Approximate values: calculated results with some random noise added.

The approximate hybrid DFT (HSE06) functional places the E(solute at interface) − E(solute in bulk Si₀.₂₅Ge₀.₇₅) for S in place of Ge or Si at the interface of Ge on Si0.25Ge0.75(001) (1.59×10¹⁴ per cm²) (remark: the alloy is an ordered stand-in) at 0.1 eV.
In the case of tetragonal VNi₃ (101) on a rhombohedral KSmS₂ (10-14) substrate (remark: this method failed a lab check: a barrier's change between two metals on one substrate; 4f levels left out), the hole barrier height from approximate r2SCAN+rVV10 with HSE06 band edges is 1.60 eV.
The metastable (+2/+1) double donor level below the conduction band obtained with approximate hybrid DFT (HSE06) for the vacancy-magnesium pair (V(P)–Mg(In)) in zinc-blende indium phosphide (F-43m, no. 216) is about 0.6 eV.
When the oxygen-hydrogen pair (Oᵢ–Hᵢ) in IGZO (P2/m, no. 10, an ordered alloy) is treated with approximate hybrid DFT (HSE06), the association energy (> 0 is attractive) for neutral pair from neutral constituents is about 0.63 eV.
Approximate DFT (r2SCAN) predicts the E(solute at interface) − E(solute in bulk Si₀.₅Ge₀.₅) for an interstitial Na atom at the Si₀.₅Ge₀.₅-on-Ge(001) interface (0.78×10¹⁴ per cm²) (remark: the alloy is an ordered stand-in) to be -0.1 eV.
For the minimum segregation energy for mercury in cobalt at 400 K, the approximate DFT (r2SCAN) value is about -1.60 eV.
The approximate DFT (r2SCAN) value of the highest transition-state energy among solute hops for vacancy-mediated chlorine diffusion on the oxygen sublattice in rutile tin dioxide (q = +3) is 1.13 eV.
The approximate r2SCAN+rVV10 functional places the unrelaxed interfacial cleavage energy for monolayer h-BN on VS2 at 0.7 J m-2.
For Sc substituting for Al or Ga at the AlAs/GaAs(001) interface (0.78×10¹⁴ per cm²), the approximate DFT (r2SCAN) E(solute at interface) − E(solute in bulk AlAs) is about 0.04 eV.
When Te substituting for As or P at the In₀.₅Ga₀.₅P/GaAs(001) interface (0.78×10¹⁴ per cm²) is treated with approximate DFT (r2SCAN), the E(solute at interface) − E(solute in bulk In₀.₅Ga₀.₅P) is about -0.02 eV.
The table lists the approximate r2SCAN (VASP, relaxed) E_seg (bulk → site) for the amorphous Ti₀.₃₃(Si,Ge)0.67 contact to Si₀.₅Ge₀.₅ with Si replaced by Sb at film site 7 (sample 4, neighbouring atoms 4 Ti, 2 Ge and 2 Si) as about -0.76 eV.
With the approximate hybrid DFT (HSE06) functional, the migration barrier in all three dimensions for Agᵢ diffusion in 3C-silicon carbide (q = +1) works out to 1.31 eV.
For hydrogen in titanium at 750 K, approximate DFT (r2SCAN) gives the minimum segregation energy as about -0.22 eV.
Checked the approximate r2SCAN+rVV10 with HSE06 band edges hole barrier height for Pnma PtSi(101) on P-4m2 AlGaAs2(112) [zincblende (110)] (remark: this method failed a lab check: a barrier's change between two metals on one substrate) and got 0.45 eV.
This section concerns the interface of Ge on Si0.25Ge0.75(001) (remark: the alloy is an ordered stand-in), whose valence band offset E_v(Ge) − E_v(Si₀.₂₅Ge₀.₇₅) in approximate DFT (r2SCAN) is 0.30 eV.
Approximate hybrid DFT (HSE06) migration barrier in all three dimensions for vacancy-mediated carbon diffusion on the oxygen sublattice in zircon-type ZrSiO₄ (q = -2): 4.23 eV.
For a system consisting of the silicon-arsenic pair (Si(C)–As(Si)) in 4H-silicon carbide (P6₃mc, no. 186) (remark: As_Si–Si_C(+1) can rearrange into a lower defect; As_Si–Si_C can rearrange into a lower defect), the approximate hybrid DFT (HSE06) association energy (> 0 is attractive) for neutral pair from neutral constituents is 0.6 eV.
Evaluating the electron barrier height for LaSi on Si(001), with segregated Al (remark: this method failed its lab check) with approximate r2SCAN with HSE06 band edges gives 0.26 eV.
